{"formula": "Sr5Mn3O12Cl", "sg": "P6_3/m", "xc": "ML-r2SCAN+U", "effective hole mass [mₑ]": 11.5}
{"formula": "LaCa2TaN4", "sg": "Pmn2_1", "xc": "ML-DFT (r2SCAN)", "effective hole mass [mₑ]": 2.29}
{"formula": "LiGeSeS", "sg": "P-1", "xc": "ML-r2SCAN+rVV10", "effective hole mass [mₑ]": 0.98}
{"formula": "Ca3PbS4", "sg": "Pmmm", "xc": "ML-DFT (r2SCAN)", "effective hole mass [mₑ]": 0.36}
{"formula": "LiCaInF6", "sg": "P312", "xc": "ML-DFT (r2SCAN)", "effective hole mass [mₑ]": 13.6}
{"formula": "Ba2Sr4NbF18", "sg": "C2/m", "xc": "ML-DFT (r2SCAN)", "effective hole mass [mₑ]": 11.8}
{"formula": "YBiSe3", "sg": "P2_1/m", "xc": "ML-r2SCAN+rVV10", "effective hole mass [mₑ]": 0.89}
{"formula": "MoBrCl3", "sg": "P2_1/c", "xc": "ML-r2SCAN+U+rVV10", "effective hole mass [mₑ]": 7.3}